Surrogate-model predictions

| Formula | Method | Remark | Result |
|---|---|---|---|
| Li₂O(111)/hexagonal BN(0001) junction | surrogate r²SCAN+rVV10 | - | work of separation per unit area 0.29 J/m² |
| LiZn(110)/ZnGeP₂(110) junction | surrogate r²SCAN+rVV10 | this method failed a lab check: work of separation | work of separation per unit area 1.64 J/m² |
| Tl₂PtCl₆(111)/InN(0001)B junction | surrogate r²SCAN+rVV10 | - | work of separation per unit area 0.84 J/m² |
| Ru(0001)/Cd(0001) junction | surrogate r²SCAN+rVV10 | - | work of separation per unit area 2.56 J/m² |
| Zr(0001)/Ge₂Sb₂Te₅(0001) junction | surrogate r²SCAN+rVV10 | this method failed a lab check: work of separation | work of separation per unit area 1.97 J/m² |
| HfTe₅(010)/VNi₃(001) junction | surrogate r²SCAN+rVV10 | - | work of separation per unit area 1.73 J/m² |
| P63/mmc Mg(10-10) on R-3m La2GeI2(0001) | surrogate r²SCAN+rVV10 | this method failed a lab check: work of separation | work of separation per unit area 0.28 J/m² |
| Fm-3m Na2O(111) on Pnma SrCaGe(100) | surrogate r²SCAN+rVV10 | - | work of separation per unit area 0.77 J/m² |
| Im-3m Nb(100) on Cmcm ZrSi(010) | surrogate r²SCAN+rVV10 | - | work of separation per unit area 3.51 J/m² |
| TiGa₃(112)/Ti(0001) junction | surrogate r²SCAN+rVV10 | - | work of separation per unit area 4.02 J/m² |
| FeAl₃Si₂(001)/Cu₂WS₄(001) junction | surrogate r²SCAN+rVV10 | this method failed a lab check: work of separation | work of separation per unit area 0.72 J/m² |
| Nb(100)/BaPd(010) junction | surrogate r²SCAN+rVV10 | - | work of separation per unit area 1.71 J/m² |
| CrB₄(001)/Co₂Si(001) junction | surrogate r²SCAN+rVV10 | - | work of separation per unit area 4.03 J/m² |
| Ce(001)/C-terminated Ti₃AlC(001) | surrogate r²SCAN+rVV10 | this method has passed no lab check, and failed one on pairs that react | interface separation energy 2.52 J/m² |
| NbO(100)/LaZn₅(101̄0) junction | surrogate r²SCAN+rVV10 | - | work of separation per unit area 2.69 J/m² |
| C2/m HgCdO2(100) on R-3m SrZrN2(10-14) | surrogate r²SCAN+rVV10 | - | work of separation per unit area 1.55 J/m² |
| R-3c Ni3C(11-23) on C2/m Hf2Te(100) | surrogate r²SCAN+rVV10 | - | work of separation per unit area 2.83 J/m² |
| P6322 Ni3N(0001) on Pm-3m MgPd(110) | surrogate r²SCAN+rVV10 | - | work of separation per unit area 3.47 J/m² |
| Ge₂As₂Te₅(0001)/BeS(111)A junction | surrogate r²SCAN+rVV10 | - | work of separation per unit area 0.33 J/m² |
| Pt(111)/Ir₃Si₄(100) junction | surrogate r²SCAN+rVV10 | - | work of separation per unit area 4.4 J/m² |
| Ni(110)/monoclinic MoO₂(010) junction | surrogate r²SCAN+rVV10 | - | work of separation per unit area 1.83 J/m² |
| Rh(111) on Ta2C(01−12) (anti-CdI2 structure) | surrogate r²SCAN+rVV10 | this method has passed no lab check, and failed one on pairs that react | interface separation energy 4.78 J/m² |
| RuAl(100)/ScN(100) junction | surrogate r²SCAN+rVV10 | this method failed a lab check: work of separation | work of separation per unit area 2.82 J/m² |
| Ti₂InN(0001)/SnO₂(100) junction | surrogate r²SCAN+rVV10 | this method failed a lab check: work of separation | work of separation per unit area 5.19 J/m² |
| Mo₃B₂(110)/SrMg₂Sb₂(0001) junction | surrogate r²SCAN+rVV10 | this method failed a lab check: work of separation | work of separation per unit area 1.89 J/m² |
| Pm-3m KMgF3(100) on Im-3 IrP3(100) | surrogate r²SCAN+rVV10 | - | work of separation per unit area 0.31 J/m² |
| Mg(101̄1)/trigonal GeO₂(101̄0) junction | surrogate r²SCAN+rVV10 | this method failed a lab check: work of separation | work of separation per unit area 3.18 J/m² |
| Ba₂Nb₅O₉(001)/SiC(110) [F4̄3m] junction | surrogate r²SCAN+rVV10 | this method failed a lab check: work of separation | work of separation per unit area 2.01 J/m² |
| PdS₂(001)/CaCN₂(011̄2) junction | surrogate r²SCAN+rVV10 | - | work of separation per unit area 0.4 J/m² |
| Pm-3m TiIr3(100) on P4/nmm PaAs2(001) | surrogate r²SCAN+rVV10 | - | work of separation per unit area 4.57 J/m² |
| YAg(111)/YSi(010) junction | surrogate r²SCAN+rVV10 | - | work of separation per unit area 2.01 J/m² |
| BaMoO₃(110)/ZnGeAs₂(110) junction | surrogate r²SCAN+rVV10 | this method failed a lab check: work of separation | work of separation per unit area 1.1 J/m² |